Please note that all values here are machine-learned estimates of the indicated method's results, not actual calculations or measurements. Some random noise has been added.

The ML-r2SCAN+rVV10 number for the relaxed interfacial work of separation of an overlayer of W(110) on Co2Si-type Ni2Si(210) with H at an areal density of 7.3 nm^-2 at the buried interface (remark: this method has passed no lab check, and failed one on pairs that react) is about 3.4 J/m².
Evaluating the work of separation (relaxed separated slabs minus the joined interface, per unit area, with the impurity on its preferred side) for Au(001) on CaWO4(001) (scheelite structure) with 0.62 ML of C trapped beneath the film (remark: this method failed a lab check: a work of adhesion's change between two substrates) with ML-r2SCAN+rVV10 gives 0.3 J/m².
Here the work of separation (relaxed, with the impurity staying on whichever surface gives the lower energy) for AgMg(110) bonded to TiSi-ended Ti5Si3(10-11) (Mn5Si3 structure) with F at a dose of 3.3e14 cm^-2 in between (remark: not checked against measurements) is given by ML-r2SCAN as about 1.7 J/m².
Turning to an interface holding Zr at a dose of 7.3e14 cm^-2 between Bi(0001) and NiSi2(110) (fluorite structure) (remark: this method has passed no lab check, and failed one on pairs that react), the ML-r2SCAN+rVV10 interfacial work of separation amounts to 2.04 J/m2.
